ML-r²SCAN+rVV10 predicts that In₂LiPSe₂ (space group #2) has an estimated band gap Eg of 1.54 eV.
ML-DFT (r2SCAN) gives NaSb₂BiN₆ (space group #31) a hole mass of 1.24 m_e.
ML-DFT (r2SCAN) gives NbCaLi₂F₈ (space group #82) an estimated band gap Eg of 1.09 eV.
ML-DFT (r2SCAN) predicts that OsInCa₂O₆ (space group #14) (at 300 K) has a kL (no isotope scattering) of 5.4 W/m·K.
ML-r²SCAN+rVV10 gives the single-layer ZrSe₃/Ta (111) interface an unrelaxed work of separation W_sep of 5.35 J/m^2.
ML-DFT (r2SCAN) predicts that a dilute solid solution of strontium in Al has an enthalpy of dissolution of the solute from its elemental form of 1.71 eV.
ML-GW (G0W0 from r²SCAN) predicts that C₁₂H₁₄N₂O (space group #4) has an estimated band gap Eg of 5.84 eV.
ML-r²SCAN+rVV10 gives the (101) surface of Ca3Hg2Se5 (space group I-4m2) an ionization potential (IP) of 5.43 eV.
ML-DFT (r2SCAN) gives amorphous Co₀.₅₆B₀.₂₈Fe₀.₁₆ (remark: a learned potential made the glass) an energy of formation of -0.02 eV atom⁻¹.
ML-DFT (r2SCAN) gives the a-SiO₂/a-HfO₂ heterostructure with a ternary oxide interlayer of 75 cation% Ce and 25 cation% Gd (remark: a learned potential made the glass; this method failed a lab check; the HfO2 is largely crystalline) a Vth shift of -0.478 V.
ML-HSE06 with spin–orbit coupling predicts that the GaAs₀.₈₇₅P₀.₁₂₅/GaAs₀.₃₇₅P₀.₆₂₅ interface, strained to InP (001) (remark: this method failed a lab check) has a valence band offset Ev(GaAs₀.₈₇₅P₀.₁₂₅) − Ev(GaAs₀.₃₇₅P₀.₆₂₅) of 0.10 eV.
an ML model of a dielectric-dependent hybrid with spin–orbit coupling gives the SrHf₀.₅Ti₀.₅O₃/Ba₀.₅Sr₀.₅TiO₃ interface, strained to Ba₀.₅Pb₀.₅TiO₃ (001) (remark: this method failed a lab check) a conduction band offset Ec(Ba₀.₅Sr₀.₅TiO₃) − Ec(SrHf₀.₅Ti₀.₅O₃) of -0.95 eV.
ML-DFT (r2SCAN) predicts that a ScRuCa(0001) slab (space group #194) has a work function φ of 2.55 eV.
ML-DFT (r2SCAN) predicts that an Y₄Bi₂O₉(0 0 1) slab (space group #55) has a surface energy per unit area of 0.77 J/m^2.
ML-r²SCAN+rVV10 with HSE06 band edges predicts that the KBr (001) (rock salt type)/Cu (111) interface has a barrier height ΦBn of 2.43 eV.
ML-DFT (r2SCAN) gives O in Pt at 600 K a ΔG_seg at grain boundaries of -0.52 eV.